Estimated by a model fitted to DFT

crystal & method & remark & work of separation [J/m²] \\
\hline
Cmcm TiSi2(010) on I-4 Ti3Ge(110) & estimated r²SCAN+rVV10 & - & 4.04 \\
P3̄m1 ZrTe₂ (0001) on P3̄m1 Hf₂N₂S (011̄1) & estimated r²SCAN+rVV10 & this method failed a lab check: work of separation & 0.31 \\
I4̄2d AgAlTe₂ (101) on I4₁/amd YPO₄ (100) & estimated r²SCAN+rVV10 & - & 0.49 \\
Pm-3m ScPd3(100) on Fd-3m MgAl2O4(110) & estimated r²SCAN+rVV10 & this method failed a lab check: work of separation & 1.74 \\
I4/mcm Hf₂Ge (211) on P6/mmm YSi₂ (101̄1) & estimated r²SCAN+rVV10 & - & 2.64 \\
Pnma IrSi (101) on P6₃/mmc WSe₂ (0001) & estimated r²SCAN+rVV10 & this method failed a lab check: work of separation & 0.45 \\
I4/mmm NbPd₃ (001) on Fm3̄m YB₁₂ (100) & estimated r²SCAN+rVV10 & - & 5.27 \\
Fm3̄m Au (100) on Fm3̄m DyH₂ (111) & estimated r²SCAN+rVV10 & - & 2.42 \\
R3m NiS(11-20) on Cmcm YSi(111) & estimated r²SCAN+rVV10 & - & 1.96 \\
P6₃/mmc Tc (101̄0) on P3̄1m Ta₂N (0001) & estimated r²SCAN+rVV10 & - & 6.32 \\
Pm3̄m TbMg (100) on R3̄m RbLaS₂ (0001) & estimated r²SCAN+rVV10 & this method failed a lab check: work of separation & 0.41 \\
P6₃/mmc RhTe (101̄1) on I4₁/amd Mo₂N (101) & estimated r²SCAN+rVV10 & - & 3.76 \\